germanium disulfide in Pc, No. 7 by ML-DFT-HSE06 => m_h* 2.18 m_0
HfTlPS5 in P-1, No. 2 by ML-r2SCAN+rVV10 => m_h* 1.76 m_0
Fr2NaPuI6 in P1 by ML-r2SCAN+U+rVV10 => m_h* 10.2 m_0
potassium calcium fluoride in P-1, No. 2 by ML-DFT-r2SCAN => m_h* 14.1 m_0
Mo3AgIn2O11 in C2, No. 5 by ML-r2SCAN+U => m_h* 5.7 m_0
C8H8ClN3Se in P-1, No. 2 by ML-r2SCAN+rVV10 => m_h* 6.7 m_0
ZrCu2Ca2S5 in C2/m, No. 12, carriers: holes by ML-HSE06 with spin-orbit coupling where it matters, averaged at 300 K, over all directions => average hole effective mass (HSE06) 0.76 m_0
CuIn2MnKSe4 in Pm, No. 6 by ML-DFT-r2SCAN => m_h* 1.04 m_0